Task: estimate the ML-HSE06 result for Sr2Ni12Sn7 [P-1, no. 2].
Answer: estimated E_g 0.00 eV